At the ML-r2SCAN+U level, Sr4ScMn5O15 (C2/m) shows a shear modulus G of 117 GPa.
According to ML-r2SCAN meta-GGA, Pd₁₂Ni₄FeCa₂ (No. 160) has an incompressibility of 143 GPa.
At the ML-r2SCAN meta-GGA level, Fe₂Al₂NbTiHf (No. 47) shows an incompressibility of 133 GPa.
According to ML-r2SCAN meta-GGA, ScAcN₂ (No. 166) has a hole mass of 0.6 m₀.
According to ML-r2SCAN meta-GGA, Cu₄CdMnGe₂Se₂O₆ (No. 8) has a lattice contribution to the thermal conductivity at room temperature (directional average, single isotope per element, r2SCAN + BTE) of 1.3 W/mK.
At the ML-HSE06 hybrid DFT level, FeRb₆Br₄Cl₄ (No. 14) shows an estimated VBM–CBM gap of 3.8 eV.
According to ML-r2SCAN+U, a neutral O vacancy in NiSnO2 (P21/c) (O-rich) has a formation energy of 4.1 eV.
According to ML-r2SCAN meta-GGA, Mg2PtZn (Pmmn) has an estimated VBM–CBM gap of 0.0 eV.
According to ML-HSE06 + spin-orbit coupling, the interface of GaAs₀.₈₁₂₅Sb₀.₁₈₇₅ with In₀.₃₇₅Ga₀.₆₂₅As₀.₉₃₇₅P₀.₀₆₂₅, strained to GaAs (001) (remark: this method failed a lab check) has a CBM of In₀.₃₇₅Ga₀.₆₂₅As₀.₉₃₇₅P₀.₀₆₂₅ relative to GaAs₀.₈₁₂₅Sb₀.₁₈₇₅ of -0.3 eV.
At the ML-HSE06 + spin-orbit coupling level, the interface of In₀.₀₆₂₅Ga₀.₉₃₇₅N with In₀.₂₅Al₀.₁₂₅Ga₀.₆₂₅N, strained to HgO (0001) (remark: this method failed a lab check) shows a CBM of In₀.₂₅Al₀.₁₂₅Ga₀.₆₂₅N relative to In₀.₀₆₂₅Ga₀.₉₃₇₅N of -0.2 eV.
According to ML-HSE06 hybrid DFT, a neutral oxygen vacancy (V_{O}) in strontium orthotitanate (No. 14) (O-rich conditions) has a formation energy of 6.1 eV.
According to ML-r2SCAN on a learned potential's paths, Se migration by the vacancy mechanism in Hf3ZrSe8 (P-1) (charge: -2, path: the easiest) has a migration barrier of 1.8 eV.
According to ML-r2SCAN+rVV10 with HSE06 band edges, a silicon-on-aluminum substitution (Si_{Al}) in Al₃GaSb₄ (No. 215) (Δμ at the growth limit of lowest defect ΔH_f) (remark: further charges may be stable) has a midgap formation energy of 0.6 eV.
At the ML-r2SCAN meta-GGA level, amorphous W₀.₈₇B₀.₁₃ alloy (remark: a learned potential made the glass) shows a gravimetric density of 16.6 g/cc.
At the ML-r2SCAN with hybrid band edges level, the a-In₀.₈Si₀.₂O₁.₆/4H-SiC interface (remark: a learned potential made the glass; this method failed a lab check) shows an electron injection barrier of -1.8 eV.
According to ML-r2SCAN+U, KAgPuI6 (P-31c) has an enthalpy of formation of -1.1 eV per atom.